Estimates, from a fitted model

For each compound: ML-estimated formation enthalpy [eV/atom]; ML-estimated Debye temperature [K]; ML-estimated thermal conductivity [W/m·K]; ML-estimated incompressibility [GPa]; ML-estimated mean atomic volume [Å³/atom]
Ag6SeS3O15: -1.0, 220, 0.85, 56, 13.66
HfAl0.4Zn2.6: -0.33, 310, 28.2, 110, 16.27
TlSmTe2: -1.2, 150, 0.92, 31, 34.6
Eu3ClO4: -3.3, 320, 3.85, 110, 16.18
MgV: 0.12, 410, 30.7, 74, 17.51
Rh8Cl2O11: -0.9, 370, 10.4, 170, 11.91
NaEuO2: -2.8, 370, 4.92, 90, 14.39
Ta3S4: -1.1, 290, 3.47, 110, 18.60
Cu0.12Co2.88O4: -1.3, 510, 9.4, 210, 9.39
Rb5GdCl8: -2.4, 170, 0.84, 18, 34.1
Mg2.12Ga0.88O4: -2.7, 640, 9.5, 150, 10.42
niobium tetrafluoride: -3.1, 340, 5.0, 33, 13.27
AlBRe: -0.43, 550, 31.5, 260, 11.36
caesium selenide: -1.3, 110, 0.78, 14, 44.1
NdGa4: -0.51, 290, 20.3, 76, 19.73
S0.9Te0.1: -0.02, 180, 1.32, 11, 25.9
Eu2HfHg3Br6O5: -1.9, 170, 1.13, 42, 22.4
BiSe0.58S0.42I: -0.38, 130, 0.58, 24, 31.1
Ag9GdSb4: -0.17, 170, 10.8, 75, 20.8
V0.5Au1.5GaSn2: -0.15, 180, 9.1, 80, 20.9
Sn0.91Al0.09O2: -2.1, 550, 35.3, 210, 11.59
tin(IV) chloride: -1.1, 130, 1.25, 8, 31.7
Gd0.3Y0.7CoO2.968: -2.7, 540, 3.73, 200, 10.47
FeAg2GeS4: -0.42, 240, 0.78, 62, 21.2
ZrSc6O11: -3.9, 650, 3.98, 180, 11.38
Cr1.94Co0.06O3: -2.3, 690, 11.6, 230, 9.70
Al1.22Ga0.78O3: -3.0, 780, 9.8, 220, 9.19
V2Te3O11: -1.7, 330, 1.93, 44, 13.83
NaTe: -0.8, 170, 0.98, 18, 32.0
NaCd: -0.09, 170, 38.5, 20, 26.3
niobium monoselenide: -0.78, 350, 20.6, 140, 17.61
KNaSe2: -1.0, 200, 0.87, 19, 30.3